Q: What does ML-r2SCAN+rVV10 give for bilayer ThTe3 (remark: this method failed a lab check)?
A: The energy per unit area required to separate the layers is 0.29 J m⁻².

Q: What does ML-r2SCAN+rVV10 give for 2L-TiNBr (remark: this method failed a lab check)?
A: The energy per unit area required to separate the layers is 0.25 J m⁻².

Q: What does ML-r2SCAN+rVV10 give for 2L-InSiTe (remark: this method failed a lab check)?
A: The energy per unit area required to separate the layers is 0.26 J m⁻².

Task: estimate the ML-r2SCAN+rVV10 result for 2L-TaSe$_{4}$Br (remark: this method failed a lab check).
Answer: energy per unit area required to separate the layers 0.28 J m⁻²

Task: estimate the ML-r2SCAN+rVV10 result for bilayer PbNi2S4 (remark: this method failed a lab check).
Answer: energy per unit area required to separate the layers 0.46 J m⁻²

Task: estimate the ML-r2SCAN+rVV10 result for 2L-NbRuSe$_{4}$ (remark: this method failed a lab check).
Answer: energy per unit area required to separate the layers 0.37 J m⁻²

Q: What does ML-r2SCAN+rVV10 give for bilayer SnCPH3O3 (remark: this method failed a lab check)?
A: The energy per unit area required to separate the layers is 0.21 J m⁻².

Q: What does ML-r2SCAN+rVV10 give for 2L-HfNBr (remark: this method failed a lab check)?
A: The energy per unit area required to separate the layers is 0.25 J m⁻².

Task: estimate the ML-r2SCAN+rVV10 result for 2L-CrPSe$_{4}$ (remark: this method failed a lab check).
Answer: energy per unit area required to separate the layers 0.27 J m⁻²

Task: estimate the ML-r2SCAN+rVV10 result for 2L-CdC$_{4}$O$_{2}$H$_{4}$Cl$_{2}$ (remark: this method failed a lab check).
Answer: energy per unit area required to separate the layers 0.29 J m⁻²

Q: What does ML-r2SCAN+rVV10 give for bilayer NbCuTe5 (remark: this method failed a lab check)?
A: The energy per unit area required to separate the layers is 0.35 J m⁻².

Q: What does ML-r2SCAN+rVV10 give for bilayer NbScTe5 (remark: this method failed a lab check)?
A: The energy per unit area required to separate the layers is 0.36 J m⁻².

Task: estimate the ML-r2SCAN+rVV10 result for 2L-LiIO$_{3}$ (remark: this method failed a lab check).
Answer: energy per unit area required to separate the layers 0.52 J m⁻²

Q: What does ML-r2SCAN+rVV10 give for 2L-TiBr$_{2}$ (remark: this method failed a lab check)?
A: The energy per unit area required to separate the layers is 0.20 J m⁻².

Q: What does ML-r2SCAN+rVV10 give for 2L-VBr$_{3}$ (remark: this method failed a lab check)?
A: The energy per unit area required to separate the layers is 0.20 J m⁻².

Task: estimate the ML-r2SCAN+rVV10 result for bilayer GeP2Te6 (remark: this method failed a lab check).
Answer: energy per unit area required to separate the layers 0.31 J m⁻²

Q: What does ML-r2SCAN+rVV10 give for 2L-Ta$_{3}$SI$_{7}$ (remark: this method failed a lab check)?
A: The energy per unit area required to separate the layers is 0.26 J m⁻².

Task: estimate the ML-r2SCAN+rVV10 result for 2L-AgS (remark: this method failed a lab check).
Answer: energy per unit area required to separate the layers 0.38 J m⁻²

Q: What does ML-r2SCAN+rVV10 give for 2L-WAg$_{2}$S$_{4}$ (remark: this method failed a lab check)?
A: The energy per unit area required to separate the layers is 0.24 J m⁻².

Task: estimate the ML-r2SCAN+rVV10 result for bilayer HfTaTe4 (remark: this method failed a lab check).
Answer: energy per unit area required to separate the layers 0.36 J m⁻²

Task: estimate the ML-r2SCAN+rVV10 result for bilayer CuI$_{2}$ (space group 166) (remark: this method failed a lab check).
Answer: energy per unit area required to separate the layers 0.24 J m⁻²

Task: estimate the ML-r2SCAN+rVV10 result for bilayer Bi2S2O (remark: this method failed a lab check).
Answer: energy per unit area required to separate the layers 0.35 J m⁻²

Task: estimate the ML-r2SCAN+rVV10 result for 2L-MoCu$_{2}$S$_{4}$ (remark: this method failed a lab check).
Answer: energy per unit area required to separate the layers 0.28 J m⁻²

Q: What does ML-r2SCAN+rVV10 give for 2L-CoCl$_{3}$ (remark: this method failed a lab check)?
A: The energy per unit area required to separate the layers is 0.21 J m⁻².

Q: What does ML-r2SCAN+rVV10 give for 2L-SrBr$_{2}$O$_{4}$ (remark: this method failed a lab check)?
A: The energy per unit area required to separate the layers is 0.37 J m⁻².

Task: estimate the ML-r2SCAN+rVV10 result for 2L-GeSe$_{2}$ (remark: this method failed a lab check).
Answer: energy per unit area required to separate the layers 0.26 J m⁻²

Task: estimate the ML-r2SCAN+rVV10 result for 2L-Ta$_{2}$Te (remark: this method failed a lab check).
Answer: energy per unit area required to separate the layers 0.52 J m⁻²

Task: estimate the ML-r2SCAN+rVV10 result for 2L-CrAg$_{2}$S$_{4}$ (remark: this method failed a lab check).
Answer: energy per unit area required to separate the layers 0.31 J m⁻²

Task: estimate the ML-r2SCAN+rVV10 result for 2L-CrGeTe$_{3}$ (remark: this method failed a lab check).
Answer: energy per unit area required to separate the layers 0.29 J m⁻²

Q: What does ML-r2SCAN+rVV10 give for 2L-In$_{2}$O$_{5}$ (remark: this method failed a lab check)?
A: The energy per unit area required to separate the layers is 0.48 J m⁻².

Task: estimate the ML-r2SCAN+rVV10 result for bilayer Mg3Ge2S5(SH)4 (remark: this method failed a lab check).
Answer: energy per unit area required to separate the layers 0.25 J m⁻²

Q: What does ML-r2SCAN+rVV10 give for 2L-Zr$_{2}$YTe$_{2}$ (remark: this method failed a lab check)?
A: The energy per unit area required to separate the layers is 0.43 J m⁻².